Estimated by a model fitted to DFT

We ran ML-r²SCAN+rVV10 on MoSi₂(101)/Y₂C(0001) and found that its ideal work of separation is 3.3 J/m2.
We ran ML-r²SCAN+rVV10 on HfGe₂(021)/Nb₃S₄(101̄0) and found that its ideal work of separation is 1.7 J/m2.